{"formula": "Bi₂SrTe₄", "sg": "R-3m, rhombohedral", "case": "at 300 K", "xc": "ML-r²SCAN+rVV10", "lattice thermal conductivity κl in the absence of isotopic disorder [W/m·K]": 1.8}
{"formula": "K₃La₃S₈Zr", "sg": "R-3m, rhombohedral", "case": "at 300 K", "xc": "ML-r²SCAN+rVV10", "lattice thermal conductivity κl in the absence of isotopic disorder [W/m·K]": 2.2}
{"formula": "In₃TaTe₄", "sg": "Fmm2, orthorhombic", "xc": "ML-r2SCAN meta-GGA", "isotope-pure κph at T = 300 K, averaged over directions (BTE, r2SCAN) [W/m·K]": 0.4}
{"formula": "TlCu3Ga6GeTe13", "sg": "R3", "case": "temperature: 300", "xc": "ML-r²SCAN+rVV10", "isotope-pure κph at T = 300 K, averaged over directions (BTE, r2SCAN) [W/m·K]": 0.4}
{"formula": "Cu₄MgSc₂Si₂Te₁₂Zn₂", "sg": "I-4, tetragonal", "case": "at 300 K", "xc": "ML-r²SCAN+rVV10", "lattice thermal conductivity κl in the absence of isotopic disorder [W/m·K]": 2.2}
{"formula": "Ag₅Ga₁₀Li₅S₈Te₁₂", "sg": "C2/c, monoclinic", "xc": "ML-r2SCAN meta-GGA", "isotope-pure κph at T = 300 K, averaged over directions (BTE, r2SCAN) [W/m·K]": 0.8}
{"formula": "Te₃Y₂", "sg": "C2/m, monoclinic", "xc": "ML-r²SCAN+rVV10", "isotope-pure κph at T = 300 K, averaged over directions (BTE, r2SCAN) [W/m·K]": 2.9}
{"formula": "B₁₅BiSe₁₆", "sg": "P4₃2₁2, tetragonal", "xc": "ML-r²SCAN+rVV10", "isotope-pure κph at T = 300 K, averaged over directions (BTE, r2SCAN) [W/m·K]": 12}
{"formula": "Br₄₃C₇Ca₃K₂Y₂₁", "sg": "C2/m, monoclinic", "case": "at 300 K", "xc": "ML-r²SCAN+rVV10", "lattice thermal conductivity κl in the absence of isotopic disorder [W/m·K]": 0.7}
{"formula": "InS", "sg": "P-6m2, hexagonal", "xc": "ML-r²SCAN+rVV10", "isotope-pure κph at T = 300 K, averaged over directions (BTE, r2SCAN) [W/m·K]": 12}
{"formula": "AgGeHgKS₄", "sg": "P1, triclinic", "case": "temperature: 300", "xc": "ML-r²SCAN+rVV10", "isotope-pure κph at T = 300 K, averaged over directions (BTE, r2SCAN) [W/m·K]": 0.4}
{"formula": "Zn10(VO4)6Te", "sg": "P-3", "case": "at 300 K", "xc": "ML-r2SCAN meta-GGA", "lattice thermal conductivity κl in the absence of isotopic disorder [W/m·K]": 1.6}
{"formula": "Cs₂Cu₂Ni₂O₇Sc₂", "sg": "I4/mmm, tetragonal", "case": "at 300 K", "xc": "ML-r2SCAN meta-GGA", "lattice thermal conductivity κl in the absence of isotopic disorder [W/m·K]": 3}
{"formula": "C₆H₁₄Cl₄N₂Pd", "sg": "I-4, tetragonal", "case": "temperature: 300", "xc": "ML-r²SCAN+rVV10", "isotope-pure κph at T = 300 K, averaged over directions (BTE, r2SCAN) [W/m·K]": 1.0}
{"formula": "AuGaMg₂Se₄", "sg": "Cmce, orthorhombic", "xc": "ML-r²SCAN+rVV10", "isotope-pure κph at T = 300 K, averaged over directions (BTE, r2SCAN) [W/m·K]": 0.8}
{"formula": "Ba₅KNb₈O₂₆Tl", "sg": "P4/mmm, tetragonal", "case": "at 300 K", "xc": "ML-r2SCAN meta-GGA", "lattice thermal conductivity κl in the absence of isotopic disorder [W/m·K]": 2.4}